Estimates, from a fitted model

Columns: ML-estimated lattice constant [nm]; ML-estimated heat of formation [eV/atom]; ML-estimated incompressibility [GPa]
Mg$_{2.4}$Pd$_{0.6}$Pt$_2$C [Fd-3m, #227] | 0.858 -0.57 150
Na(CoO)$_2$ [I4/mmm, #139] | 0.3443 -1.3 80
Ce$_3$CuS [Pm-3m, #221] | 0.5341 -0.9 52
La$_2$Ge [P6$_3$/mmc, #194] | 0.4788 -0.72 50
Sb$_{0.91}$Hf$_{0.09}$Ni$_{1.04}$Sn [F-43m, #216] | 0.763 -0.27 100
Sr$_4$MoIr$_3$O$_{12}$ [R-3m, #166] | 0.5449 -2.1 150
BaRh$_4$As$_2$ [P4$_2$/mnm, #136] | 0.814 -0.68 120
Zr3Rh [Pm-3n] | 0.733 -0.52 110
Sm0.4Bi0.6SnFePbO6 [P4mm] | 0.4223 -1.8 120
NdTlMg [P-62m, #189] | 0.767 -0.44 55
HfPd0.2697Pt0.6003 [Fm-3m] | 0.714 -1.0 180
PrSn3Ir [I4mm] | 0.4869 -0.66 90
CsCrO2 [No. 166] | 0.3856 -2.1 79
Fe0.43Ru0.57 [P63/mmc] | 0.2901 0.04 250
SrHf$_2$ZnO$_6$ [Pm-3m, #221] | 0.4698 -3.4 170
Cu0.6Cd0.4I [F-43m] | 0.6249 -0.49 27